amorphous Hf16S84
functional: ML-r2SCAN+rVV10
remark: a learned potential made the glass
elastic modulus (E): 19.6 GPa